Estimates for ideal, clean interfaces

Formula, Theory, Remark, W_sep [J m-2]
P4/mmm K2PtCl4(111) on Pna21 ZnSiN2(100), ML-predicted r2SCAN+rVV10, -, 0.75
cubic Mo3Ge(110) on orthorhombic V2C(110), ML-predicted r2SCAN+rVV10, -, 6.4
hexagonal WC(10-10) on trigonal Co2AlSi2(0001), ML-predicted r2SCAN+rVV10, -, 3.35
tetragonal PbTiO3(100) on half-Heusler NbFeSb(110), ML-predicted r2SCAN+rVV10, -, 1.74
cubic PtAl(110) on fluorite-type PrH2(110), ML-predicted r2SCAN+rVV10, -, 2.37
orthorhombic Cu3Sn(100) on hexagonal YGa2(0001), ML-predicted r2SCAN+rVV10, -, 2.49
face-centered cubic Ag(111) on hexagonal Sc5Ge3(10-10), ML-predicted r2SCAN+rVV10, -, 2.29
β-Mo2N(100) on orthorhombic ScGe2(021), ML-predicted r2SCAN+rVV10, -, 2.67
tetragonal InBi(001) on tetragonal K2PtCl4(001), ML-predicted r2SCAN+rVV10, this method failed a lab check: work of separation, 0.26
CsCl-type NdHg(100) on trigonal HfTe2(0001), ML-predicted r2SCAN+rVV10, -, 1.41
rhombohedral PtTe(0001) on MAX-phase Ti2GaN(0001), ML-predicted r2SCAN+rVV10, -, 2.67
CuAl2-structured Ta2Si(101)/Ce(001) interface, ML-predicted r2SCAN+rVV10, "this method has passed no lab check, and failed one on pairs that react", 3.13
antiperovskite Ti3AlC(100) on cubic TaN(100), ML-predicted r2SCAN+rVV10, -, 3.22
P6/mmm NdGa2(10-11) on Cmce Ga(001), ML-predicted r2SCAN+rVV10, -, 1.86
orthorhombic LaRh(010) on tetragonal HfO2(100), ML-predicted r2SCAN+rVV10, this method failed a lab check: work of separation, 1.34
Cmc21 WP2(010) on P63/mmc NiSb(10-10), ML-predicted r2SCAN+rVV10, -, 1.76
cubic CoSi(110) on cubic Ir(110), ML-predicted r2SCAN+rVV10, -, 4.51
TiSi2(111) [Fddd] on D8m V5Si3(100), ML-predicted r2SCAN+rVV10, -, 4.34
cubic Mg2Ge(110) on β-Mg2Si(110), ML-predicted r2SCAN+rVV10, -, 2.04
tetragonal Co2B(110) on hexagonal Sc2O2S(0001), ML-predicted r2SCAN+rVV10, this method failed a lab check: work of separation, 1.66
CsCl-type HoHg(111) on CsCl-type YbIn(111), ML-predicted r2SCAN+rVV10, -, 2.64
hexagonal Ti2AlC(0001) on perovskite GdGaO3(110), ML-predicted r2SCAN+rVV10, this method failed a lab check: work of separation, 3.3
Sc(0001) on Pd2Si(0001) (Fe2P structure), ML-predicted r2SCAN+rVV10, "this method has passed no lab check, and failed one on pairs that react", 3.75
cubic ScAl3(111) on cubic FeNi3(111), ML-predicted r2SCAN+rVV10, -, 3.8
perovskite KMgH3(110) on orthorhombic MoO3(100), ML-predicted r2SCAN+rVV10, -, 0.58
cubic LaSe(100) on cubic NbO(100), ML-predicted r2SCAN+rVV10, -, 2.29
orthorhombic BiTi8O7(010) on orthorhombic Ru5Si3(110), ML-predicted r2SCAN+rVV10, -, 2.96
cubic ScAl3(100) on fluorite-type PrH2(111), ML-predicted r2SCAN+rVV10, -, 1.48
rhombohedral BiAlO3(11-20) on cubic RbI(110), ML-predicted r2SCAN+rVV10, -, 0.6
MAX-phase Ti2GaN(0001) on monoclinic Sr2B2O5(101), ML-predicted r2SCAN+rVV10, this method failed a lab check: work of separation, 0.63
fcc Rh(100) on rhombohedral B6As(01-12), ML-predicted r2SCAN+rVV10, this method failed a lab check: work of separation, 3.87
Pbcn Rh2O3(010) on I4/mmm Bi2O2Te(112), ML-predicted r2SCAN+rVV10, -, 1.49